Machine-learning estimates, not calculations

compound; theory; remark; work of separation [J/m²]
cubic LiTl(110)/rhombohedral calcium stannate (01-12); ML-estimated r²SCAN+rVV10; this method failed a lab check: work of separation; 1.15
monoclinic scandium tantalate (010)/cubic boron arsenide (110); ML-estimated r²SCAN+rVV10; -; 0.52
cubic rhodium(110)/monoclinic tantalum diantimonide (001); ML-estimated r²SCAN+rVV10; -; 4.93
tetragonal barium trisulfide (100)/cubic potassium zinc fluoride (100); ML-estimated r²SCAN+rVV10; -; 0.81
Cmcm ZrGe2(021) on Fm-3m NbC(100); ML-estimated r²SCAN+rVV10; -; 1.46
hexagonal magnesium(10-10)/orthorhombic yttrium monosilicide (010); ML-estimated r²SCAN+rVV10; -; 1.36
rhombohedral barium hexafluorostannate (10-10)/cubic lanthanum nitride (100); ML-estimated r²SCAN+rVV10; -; 1.06
P63/mmc Co(10-10) on P-3m1 SrMg2Sb2(0001); ML-estimated r²SCAN+rVV10; this method failed a lab check: work of separation; 1.95